Machine-learning estimates, not calculations

Within ML-predicted r2SCAN, vacancy-assisted B on Hf sites (with V_Hf), q = -5 in HfO2 [P21/c] (monoclinic) is found to have a long-range migration barrier of 1.77 eV.